Values estimated by a neural network for possibly hypothetical materials (not first-principles results).

Formula  Space group  System  Theory  Remark  Result
TiCu2Al on AlN(000-1)  -  -  ML-r2SCAN with HSE06 band edges  this method failed a lab check  φBn 2.32 eV
P63/mmc Zr (0001) on an I23 Bi12SiO20 (100) substrate  -  -  ML-r2SCAN+rVV10 with HSE06 band edges  this method failed a lab check  φBn 0.78 eV
ScAg5Ge  P4/mmm, tetragonal  -  ML-DFT (r2SCAN)  -  predicted bandgap 0.00 eV
P63/mmc Be (0001)/Fd-3m La2Hf2O7 (110)  -  -  ML-r2SCAN+rVV10  this method failed a lab check  ideal work of separation 0.79 J/m2
Nd4Ge3S12  R3c  -  ML-DFT (r2SCAN)  4f levels left out  predicted bandgap 2.41 eV
CaPd4Pt2  I4/mmm  (001) surface  ML-DFT (r2SCAN)  -  WF 4.64 eV
AgBTeS  Cc, monoclinic  -  ML-r2SCANh  -  ε∞ 8.0
Y in Ag at 700 K  -  -  ML-DFT (r2SCAN)  -  ΔG_seg (bulk → GB) -0.39 eV
Y3NiGeSb4Se6  P6/mmm, hexagonal  -  ML-r2SCAN+rVV10  -  formation enthalpy -1.07 eV atom⁻¹
TiGe6Ir2  Ama2, orthorhombic  -  ML-DFT (r2SCAN)  -  free-carrier plasma frequency 2.74 eV
DyCrB4  Pbam, orthorhombic  -  ML-DFT (r2SCAN)  4f levels left out  predicted bandgap 0.04 eV
Pb4Ti3TeO13  R3m, rhombohedral  -  ML-DFT (r2SCAN)  -  formation enthalpy -2.16 eV atom⁻¹
(130)-oriented Y2Au3Al5 surface  Cmc21, orthorhombic  -  an ML model of the study of adsorption in HSE06 (starting from r2SCAN's structures)  -  adsorption energy E_ads of OH calculated with the HSE06 hybrid functional -1.91 eV
Pm-3m HoHg (111)/P31c Si3N4 (10-10), coincidence cell 2  -  -  ML-r2SCAN+rVV10  this method failed a lab check  ideal work of separation 3.27 J/m2
KAlZnGe2As2  P63/mmc, hexagonal  -  ML-r2SCAN+rVV10  -  formation enthalpy -0.33 eV atom⁻¹
Rb(NH3)2F  C2/c, monoclinic  -  ML-r2SCAN+rVV10  -  conduction-band effective mass 0.51 m_e
MgMnSiO5  C2/c, monoclinic  neutral O vacancy (V(O)), O-rich  ML-PBE0  -  E_f 2.39 eV
(110)-oriented Pd3Sn2S2 surface  I213, cubic  -  ML-r2SCAN+rVV10  -  WF 4.79 eV
Ba0.5Sr0.5Zr0.5Ti0.5O3/BaSnO3 on BiAl0.75Lu0.25O3(001)  -  -  an ML model of a dielectric-dependent hybrid + SOC  this method failed a lab check  valence band discontinuity ΔEv (positive if higher in Ba0.5Sr0.5Zr0.5Ti0.5O3) 0.56 eV
InP/Si0.09375Ge0.90625 heterojunction, (001) orientation, at the in-plane lattice constant of InP  -  -  ML-HSE06 + SOC  this method failed a lab check  valence band discontinuity ΔEv (positive if higher in InP) -0.99 eV
melt-quenched amorphous ZnGaWOx (Zn:Ga:W = 66:29:5)  -  -  ML-r2SCAN+rVV10  a learned potential made the glass  formation energy -1.76 eV atom⁻¹
ZnAsPdPt5  P4/mmm  -  ML-DFT (r2SCAN)  -  formation enthalpy -0.30 eV atom⁻¹
4H-SiC/Si0.9Pr0.1O1.19N0.51 interface  -  -  ML-r2SCAN with hybrid band edges  a learned potential made the glass; this method failed a lab check; 4f levels left out  conduction band discontinuity ΔEc (positive if higher in Si0.9Pr0.1O1.19N0.51) 2.29 eV
(11-20)-oriented YSc3Ni8 surface  P3m1, trigonal  -  ML-DFT (r2SCAN)  -  WF 3.88 eV